{"formula": "KSrBe2(BO3)2F", "sg": "P63/m, no. 176", "xc": "ML-r2SCAN", "remark": "without LO-TO splitting", "highest-frequency Γ mode without LO–TO splitting [cm⁻¹]": 1361}
{"formula": "Y2(C3H2O6)3·6H2O", "sg": "R32, no. 155", "xc": "ML-r2SCAN+rVV10", "remark": "without LO-TO splitting", "highest-frequency Γ mode without LO–TO splitting [cm⁻¹]": 3615}
{"formula": "InMoO4", "sg": "C2/c, no. 15", "xc": "ML-PBEsol+U", "remark": "without LO-TO splitting", "highest-frequency Γ mode without LO–TO splitting [cm⁻¹]": 814}
{"formula": "Cs2K4La2Si3O12", "sg": "Cmc21", "xc": "ML-r2SCANh", "remark": "without LO-TO splitting", "highest-frequency Γ mode without LO–TO splitting [cm⁻¹]": 997}